Output of a DFT surrogate for real and hypothetical materials (not simulated directly):

Q: What does ML-r²SCAN+rVV10 give for bilayer IrI3 (remark: this method failed a lab check)?
A: The work of separation is 0.251 J/m².

Task: estimate the ML-r²SCAN+rVV10 result for the HfTe2 homobilayer (remark: this method failed a lab check).
Answer: work of separation 0.310 J/m²

Q: What does ML-r²SCAN+rVV10 give for the ZnAsSe3 homobilayer (remark: this method failed a lab check)?
A: The work of separation is 0.275 J/m².

Q: What does ML-r²SCAN+rVV10 give for the Y2I5 homobilayer (remark: this method failed a lab check)?
A: The work of separation is 0.198 J/m².

Task: estimate the ML-r²SCAN+rVV10 result for bilayer NbNiS3 (remark: this method failed a lab check).
Answer: work of separation 0.355 J/m²

Q: What does ML-r²SCAN+rVV10 give for bilayer TiSiTe (remark: this method failed a lab check)?
A: The work of separation is 0.459 J/m².

Task: estimate the ML-r²SCAN+rVV10 result for the TaPt2S3 homobilayer (remark: this method failed a lab check).
Answer: work of separation 0.399 J/m²

Task: estimate the ML-r²SCAN+rVV10 result for the PtF4 homobilayer (remark: this method failed a lab check).
Answer: work of separation 0.307 J/m²

Q: What does ML-r²SCAN+rVV10 give for the GdI3 homobilayer (remark: this method failed a lab check)?
A: The work of separation is 0.200 J/m².

Q: What does ML-r²SCAN+rVV10 give for the Cd2Al2S5 homobilayer (remark: this method failed a lab check)?
A: The work of separation is 0.304 J/m².

Task: estimate the ML-r²SCAN+rVV10 result for the AgGaP2Se6 homobilayer (remark: this method failed a lab check).
Answer: work of separation 0.266 J/m²

Task: estimate the ML-r²SCAN+rVV10 result for the MgCl2 homobilayer (remark: this method failed a lab check).
Answer: work of separation 0.168 J/m²

Q: What does ML-r²SCAN+rVV10 give for the PdIS homobilayer (remark: this method failed a lab check)?
A: The work of separation is 0.350 J/m².

Q: What does ML-r²SCAN+rVV10 give for the NbSeS homobilayer (remark: this method failed a lab check)?
A: The work of separation is 0.370 J/m².

Task: estimate the ML-r²SCAN+rVV10 result for the TaSe3 homobilayer (remark: this method failed a lab check).
Answer: work of separation 0.381 J/m²

Task: estimate the ML-r²SCAN+rVV10 result for the InBr3 homobilayer (remark: this method failed a lab check).
Answer: work of separation 0.176 J/m²

Q: What does ML-r²SCAN+rVV10 give for the BiRbP2Se6 homobilayer (remark: this method failed a lab check)?
A: The work of separation is 0.242 J/m².

Q: What does ML-r²SCAN+rVV10 give for the VTe3 homobilayer (remark: this method failed a lab check)?
A: The work of separation is 0.378 J/m².

Q: What does ML-r²SCAN+rVV10 give for the MnSe2 homobilayer (remark: this method failed a lab check)?
A: The work of separation is 0.316 J/m².

Task: estimate the ML-r²SCAN+rVV10 result for the InGaSe3 homobilayer (remark: this method failed a lab check).
Answer: work of separation 0.255 J/m²

Task: estimate the ML-r²SCAN+rVV10 result for the AlTeI homobilayer (remark: this method failed a lab check).
Answer: work of separation 0.187 J/m²

Q: What does ML-r²SCAN+rVV10 give for the TlSiTe3 homobilayer (remark: this method failed a lab check)?
A: The work of separation is 0.307 J/m².

Task: estimate the ML-r²SCAN+rVV10 result for bilayer HfNCl (remark: this method failed a lab check).
Answer: work of separation 0.251 J/m²

Task: estimate the ML-r²SCAN+rVV10 result for bilayer PtNCl (remark: this method failed a lab check).
Answer: work of separation 0.280 J/m²

Task: estimate the ML-r²SCAN+rVV10 result for bilayer RhNiSe4 (remark: this method failed a lab check).
Answer: work of separation 0.672 J/m²

Q: What does ML-r²SCAN+rVV10 give for the FeCl3 homobilayer (remark: this method failed a lab check)?
A: The work of separation is 0.192 J/m².

Task: estimate the ML-r²SCAN+rVV10 result for bilayer 1T-V2GaS2 (remark: this method failed a lab check).
Answer: work of separation 0.405 J/m²

Q: What does ML-r²SCAN+rVV10 give for two-layer CdCl2 (bulk space group 166) (remark: this method failed a lab check)?
A: The work of separation is 0.181 J/m².

Q: What does ML-r²SCAN+rVV10 give for bilayer CuAlTe2Se6 (remark: this method failed a lab check)?
A: The work of separation is 0.319 J/m².

Q: What does ML-r²SCAN+rVV10 give for the PdAsS homobilayer (remark: this method failed a lab check)?
A: The work of separation is 0.458 J/m².

Task: estimate the ML-r²SCAN+rVV10 result for the NbFeSe3 homobilayer (remark: this method failed a lab check).
Answer: work of separation 0.325 J/m²

Q: What does ML-r²SCAN+rVV10 give for the BaSbS2F homobilayer (remark: this method failed a lab check)?
A: The work of separation is 0.351 J/m².